Approximate values: calculated results with some random noise added.

The highest transition state energy for dopant hopping obtained with approximate r2SCAN for diffusion of In-site Fe via In vacancies in indium oxide (In2O3) (Ia-3, bixbyite, -3 charge state, unpaired electrons: 5) is 1.30 eV.
The approximate r2SCAN number for the total energy with the impurity replacing Si in the first atomic layer of Si0.75Ge0.25 minus that with it at the main interface site of a substitutional C impurity (Ge or Si site) at the Si0.75Ge0.25-on-Si(110) interface (1.19×10¹⁴ atoms/cm²) (remark: the alloy is an ordered stand-in) is about -0.01 eV.
For the Eb for Zr_Al^× + H_i′ ⇌ (Zr_Al-H_i)′ (positive means attraction) for the Zr-H pair (Zr_Al–H_i) in wurtzite aluminum nitride, the approximate HSE06 value is about 0.49 eV.
The entry for a (11-22) grain boundary in Ru with O in hole 1 records the approximate r2SCAN segregation energy per defect as about -0.27 eV.
What does approximate r2SCAN give for the E_bind of the vacancy-impurity complex (attractive if > 0) of diffusion of Nb-site Cr via Nb vacancies in niobium (Nb) (Im-3m, bcc)? about 0.24 eV.
With approximate r2SCAN, the interfacial segregation energy (Si bulk reference) for substitutional Sn on Ge or Si sites at the Si/Si0.75Ge0.25(001) heterointerface (1.66×10¹⁴ atoms/cm²) (remark: the alloy is an ordered stand-in) is about 0.00 eV.
For a vacancy of Hf next to a vacancy of O in HfSiO4 (I41/amd) (remark: v_Hf–v_O(-4) may not be converged), the (3-/4-) level relative to the valence band maximum expected from approximate HSE06 is about 4.52 eV.
Estimated (1+/0) level relative to the valence band maximum for the Ga-Zn pair (GaAl–ZnAl) in wurtzite aluminum nitride (approximate PBE0): about 0.7 eV.
The Eb for Li_Ga^× + S_O^•• ⇌ (Li_Ga-S_O)^•• (positive means attraction) obtained with approximate HSE06 for the Li-S pair (LiGa–SO) in beta-gallium oxide (C2/m) is about 4.1 eV.
Note that the approximate r2SCAN interface segregation energy with respect to a bulk-like site in Si0.25Ge0.75 for O as an interstitial at the interface of Ge on Si0.25Ge0.75(001) (0.79×10¹⁴ per cm²) (remark: the alloy is an ordered stand-in) is 0.0 eV.
At the approximate HSE06 level, the interface segregation energy with respect to a bulk-like site in In0.5Al0.5P for S in place of P at the interface of In0.5Al0.5P on In0.5Ga0.5P(001) (1.55×10¹⁴ per cm²) is about 0.0 eV.
The approximate r2SCAN+rVV10 with HSE06 band edges result for the VBO (PtSe2 relative to Sb2Te2Se) of Sb2Te2Se on PtSe2 (remark: this method failed a lab check: barrier for holes) is -0.3 eV.
For the C-Sr pair (CO–SrHf) in ordered Hf0.5Zr0.5O2 (Pc, ordered alloy) (remark: C_O–Sr_Hf(+4) may not be converged; the host may rearrange around C_O–Sr_Hf(+2)), we find the approximate HSE06 (4+/2+) level relative to the valence band maximum to be 3.1 eV.
For a substitutional Fe impurity (Ga or In site) at the In0.25Ga0.75As/GaAs(001) interface (1.56×10¹⁴ atoms/cm²), the change in the band offsets of In0.25Ga0.75As relative to GaAs expected from approximate HSE06 is 0.00 eV.
Modelling interstitial Br at the Si0.5Ge0.5/Si(111) interface (0.65×10¹⁴ atoms/cm²) (remark: another sort of site lies lower; the alloy is an ordered stand-in) with approximate r2SCAN, one finds that the interfacial segregation energy (Si bulk reference) is about -0.4 eV.
Approximate HSE06 predicts the Eb for neutral pair from neutral constituents (positive means attraction) for In on Sn's site next to Zn on Sn's site in rutile SnO2 (P42/mnm) (remark: the host may rearrange around In_Sn–Zn_Sn(0)) to be 1.35 eV.
For Al3Sc(111) on TiAl-ended Ti3AlC(001) (antiperovskite structure) (remark: this method failed its lab check), we find the approximate r2SCAN+rVV10 W_sep to be 2.29 J/m2.
